| formula | functional | remark | electron barrier [eV] |
|---|---|---|---|
| P21/c MoO2(10-1) on Ia-3 La2O3(110) | ML-r2SCAN+rVV10 with HSE06 band edges | this method failed a lab check | 2.85 |